Surrogate-model predictions

[ML-estimated HSE06] quartz-type GeO2, one Fe atom in an interstitial position immediately neighbouring a single Mg atom replacing Ge: binding energy (positive if they attract) (between neutral defects) = 4.56 eV